ML-r2SCAN gives CaLaMgZn (F4̄3m, No. 216) an ε2 at 0.5 eV excluding the intraband (Drude) term of 47. ML-r2SCAN predicts that CaSc2Ni (Pmc21) has an ε2 at 0.5 eV excluding the intraband (Drude) term of 60.